Surrogate-model predictions

LaZn5(10-10)/La2Si2O7(001) interface | ML-predicted r2SCAN+rVV10 (remark: this method failed a lab check: work of separation) | work of separation (WoS): 1.32 J m⁻²
Pm-3m CoGa(110) on I41md TaP(001) | ML-predicted r2SCAN+rVV10 | work of separation (WoS): 4.34 J m⁻²
Ti3AlN(110)/Nb5Se4(110) interface | ML-predicted r2SCAN+rVV10 | work of separation (WoS): 2.58 J m⁻²
Fm-3m ZrO2(110) on P63/mmc SrIn2P2(0001) | ML-predicted r2SCAN+rVV10 | work of separation (WoS): 0.86 J m⁻²